Machine-learning estimates, not calculations

Ni$_{3}$Si(100) deposited on HfH$_{2}$(101) was studied in estimated r²SCAN+rVV10, where its work of separation equals 3.91 J/m².
P42/mnm TaO2(110) on I4/mmm K2MgH4(001) was studied in estimated r²SCAN+rVV10 (remark: this method failed a lab check: work of separation), where its work of separation equals 0.79 J/m².
Within estimated r²SCAN+rVV10, La$_{10}$Si$_{8}$O$_{3}$(10$\bar{1}$0) deposited on LaRh(111) is found to have a work of separation of 1.94 J/m².
Na$_{2}$S(111) deposited on RbSmO$_{2}$(10$\bar{1}$4) was studied in estimated r²SCAN+rVV10, where its work of separation equals 0.5 J/m².
Within estimated r²SCAN+rVV10, ZrSi$_{2}$(010) deposited on CrB$_{4}$(101) is found to have a work of separation of 3.28 J/m².
Within estimated r²SCAN+rVV10, polar orthorhombic ZrO$_{2}$(100) deposited on Ca$_{2}$V$_{2}$O$_{7}$(101) is found to have a work of separation of 1.07 J/m².
Within estimated r²SCAN+rVV10, NbTe$_{4}$(100) deposited on Nb(110) is found to have a work of separation of 1.99 J/m².
Within estimated r²SCAN+rVV10, Ba$_{4}$Ta$_{2}$O$_{9}$(0001) deposited on ilmenite-type CaSnO$_{3}$(01$\bar{1}$2) is found to have a work of separation of 1.05 J/m².
P43212 ZnP2(001) on Fm-3m Cs2PbCl6(100) was studied in estimated r²SCAN+rVV10, where its work of separation equals 0.33 J/m².
FePt(001) deposited on MnTe(0001) was studied in estimated r²SCAN+rVV10 (remark: this method failed a lab check: work of separation), where its work of separation equals 1.87 J/m².
Within estimated r²SCAN+rVV10, PaAs$_{2}$(001) deposited on W$_{2}$B(001) is found to have a work of separation of 4.11 J/m².
Within estimated r²SCAN+rVV10, P63/mmc Tb(10-10) on P63/mmc ScAl3C3(0001) (remark: this method failed a lab check: work of separation) is found to have a work of separation of 2.58 J/m².
Within estimated r²SCAN+rVV10, W$_{2}$C(101) deposited on Pt$_{3}$Te$_{4}$(0001) is found to have a work of separation of 2.27 J/m².
YAg(111) deposited on Y$_{2}$C(0001) was studied in estimated r²SCAN+rVV10, where its work of separation equals 2.07 J/m².
Within estimated r²SCAN+rVV10, SrGeTeO$_{6}$(0001) deposited on K$_{3}$As(0001) is found to have a work of separation of 1.33 J/m².
Within estimated r²SCAN+rVV10, Co$_{2}$AlSi$_{2}$(11$\bar{2}$0) deposited on Pt$_{2}$Ge(10$\bar{1}$0) is found to have a work of separation of 3.53 J/m².